These calculated values have been blurred a little, so none is exact.

The unrelaxed W_sep obtained with approximate r2SCAN meta-GGA for crystalline Ag on a-Al2O3 (remark: a learned potential made the glass) is 0.34 J/m2.
In approximate HSE06 hybrid DFT, the pairing energy for neutral pair from neutral constituents (> 0 is attractive) associated with an oxygen–zirconium divacancy in HZO (HfZrO4) (Pc, #7, modeled as an ordered alloy) (remark: the host may rearrange around v_O–v_Zr(0); v_Zr(0) can rearrange into a lower defect; the host may rearrange around v_Zr(0); v_Zr can rearrange into a lower defect) is about 6.94 eV.
Here the conduction band step from KMgF3 to Ge for Fd-3m Ge(100) on Pm-3m KMgF3(100) is given by approximate r²SCAN+rVV10 with HSE06 band edges as -3.25 eV.
Next is crystalline Rh on amorphous Al2O3 with 7 O/nm² between them (remark: a learned potential made the glass), where approximate r2SCAN meta-GGA puts the unrelaxed W_sep at about 1.5 J/m2.
For the conduction band step from HgCdTe2 to AlGaAs2 for P-4m2 AlGaAs2(112) [zincblende (110)] on P-4m2 HgCdTe2(100) [zincblende (110)], the approximate r²SCAN+rVV10 with HSE06 band edges value is 1.04 eV.
The value we adopt for the approximate r2SCAN meta-GGA upper limit of the migration energy for three-dimensional diffusion of diffusion of interstitial Cr in ordered ferroelectric HZO (Pc, #7, neutral, unpaired electrons: 2) (remark: If the spin changes on the way, to 4 unpaired electrons, the barrier in r2SCAN could be as low as 1.94 eV; If the spin changes on the way, to 4 unpaired electrons, the barrier in HSE06 could be as low as 1.79 eV) is about 3.43 eV.
Applied to diffusion of the Cr_Pt-V_Pt complex in fcc platinum (Fm-3m, #225) (remark: In r2SCAN the guest polarises the host, so that the supercell has 14 Bohr magnetons at the lowest form, and 8 at the saddle), approximate r2SCAN meta-GGA gives the binding energy of the solute-vacancy pair (positive when bound) as about 0.1 eV.
With approximate HSE06 with spin–orbit coupling, the valence band step from GaAs0.875P0.125 to In0.4375Ga0.5625P for the In0.4375Ga0.5625P/GaAs0.875P0.125 heterojunction, strained to GaAs (001) is -0.6 eV.
Modelling Mn migration by the interstitial mechanism in Si2N2O (Cmc21, orthorhombic, charge 0, unpaired electrons: 3) (remark: In HSE06 the form with 5 unpaired electrons is 0.12 eV lower, and its own barrier is 0.47 eV) with approximate r2SCAN meta-GGA, one finds that the diffusion barrier in the (1 0 0) plane (upper limit) is about 2.63 eV.
The approximate r2SCAN meta-GGA result for the upper limit of the migration energy for three-dimensional diffusion of diffusion of interstitial F in monoclinic hafnium oxide (P21/c, #14, -1 charge state) is about 2.4 eV.
Q: What is the approximate PBE0 pairing energy for (Ga_Hf-Ta_Hf)•• from Ga_Hf• + Ta_Hf• (> 0 is attractive) for a complex of Ga replacing Hf and Ta replacing Hf in HZO (HfZrO4) (Pc, #7, modeled as an ordered alloy) (remark: the host may rearrange around Ga_Hf–Ta_Hf(+2); the host may rearrange around Ga_Hf(+1))? A: about 0.31 eV.
When a complex of Ga replacing In and an In vacancy in bixbyite indium oxide is treated with approximate HSE06 hybrid DFT, the pairing energy for neutral pair from neutral constituents (> 0 is attractive) is 0.21 eV.
We consider wide sample 1 of an amorphous Ti0.50(Si,Ge)0.50 contact to Si0.5Ge0.5 with S-for-Si substitution at film site 1 (coordination: 3 Ge, 1 Si), for which the approximate HSE06 with spin–orbit coupling E_seg relative to the bulk is about -2.5 eV.
